MgCdSe₂ (010) surface [Cm]
functional: ML-r2SCAN
E_surf: 0.43 J/m2

AlAs/Al₀.₀₆₂₅Ga₀.₉₃₇₅As heterojunction (substrate: InP(001))
functional: ML-HSE06+SOC
remark: this method failed a lab check
conduction band discontinuity ΔEc (positive if higher in Al₀.₀₆₂₅Ga₀.₉₃₇₅As): -0.32 eV